Machine-learning estimates, not calculations

The Mg_Ga-P_O pair in β-Ga2O3 was studied in surrogate HSE06, where its complex binding energy, Mg_Ga(0) + P_O(+5) → Mg_Ga–P_O(+5) equals 2.41 eV. Within ML-estimated HSE06, a Be_Si substitution next to an extra, interstitial H atom in β-Si3N4 is found to have a E_B (neutral) of 4.87 eV. Within surrogate HSE06, a complex of an extra Cl atom between lattice sites and the Au-on-Si substitution at nearest-neighbour separation in diamond cubic Si (space group Fd-3m) is found to have a binding energy (positive if they attract) (Au_Si(-1) + Cl_i(+1) → Au_Si–Cl_i(0)) of 1.25 eV. Substitutional barium on the silicon sublattice paired with a vacancy on the silicon site in alpha-quartz SiO2 (space group P3221) was studied in ML-HSE06, where its binding energy (positive if they attract) (Ba_Si(-2) + v_Si(-4) → Ba_Si–v_Si(-6)) equals -1.53 eV. Within ML-HSE06, a Si atom occupying a Sc site beside Re on the Sc site in bixbyite Sc2O3 is found to have an association energy for Re_Sc(-1) + Si_Sc(+1) → Re_Sc–Si_Sc(0) of 0.66 eV. Within ML-predicted HSE06, substitutional Se on the N site and an extra B atom between lattice sites side by side in bulk hexagonal BN is found to have a binding energy (positive if they attract) (between neutral defects) of 3.4 eV. The La_Be-La_Be pair in wurtzite BeO (space group P63mc) was studied in ML-predicted HSE06, where its equilibrium binding energy at the conduction band's bottom equals 1.17 eV. The Be-on-Hf substitution and a single Hf vacancy on neighbouring sites in monoclinic HfO2 (space group P21/c) was studied in ML-estimated HSE06, where its binding energy (positive if they attract) (Fermi level at the host's own trapped hole's level) equals 0.24 eV. The 1NN complex of the P-on-C substitution with a vacancy left by a missing C atom in 4H-SiC was studied in ML-predicted HSE06, where its binding energy of the +3 complex equals -0.5 eV. The Lu_Zr substitutional defect and the Sc_Hf substitutional defect side by side in HfZrO4 (space group Pc) (an ordered alloy) was studied in estimated HSE06, where its fixed-charge binding energy for Lu_Zr(-1) + Sc_Hf(-1) → Lu_Zr–Sc_Hf(-2) equals -0.14 eV. Within estimated HSE06, a complex of a F atom occupying a S site and a vacant S site in 2H-WS2 (space group P63/mmc) is found to have a binding energy of the neutral pair of 0.28 eV. Within surrogate HSE06, a Cu_i interstitial beside Cl at a Se site in 2H-WSe2 is found to have a binding energy (attraction positive) for Cl_Se(0) + Cu_i(0) → Cl_Se–Cu_i(0) of 0.44 eV. Within surrogate HSE06, an extra, interstitial N atom beside a missing Ga atom in wurtzite GaN (space group P63mc) is found to have a binding energy (positive if they attract) (between neutral defects) of 4.8 eV. Within estimated HSE06, In at a site normally held by Ge paired with the Br_O substitutional defect at nearest-neighbour distance in quartz-type GeO2 is found to have an energy released by the reaction Br_O(+1) + In_Ge(+1) → Br_O–In_Ge(+2) of 0.64 eV. Within estimated HSE06, Ge occupying one Ca site and Al on the Ca sublattice side by side in fluorite CaF2 is found to have a binding energy (positive if they attract) (between neutral defects) of 1.56 eV. Cr at an interstitial site adjacent to a single P atom replacing Zn in wurtzite ZnO was studied in surrogate HSE06, where its binding energy (attraction positive) for P_Zn(+1) + Cr_i(+1) → P_Zn–Cr_i(+2) equals 0.34 eV.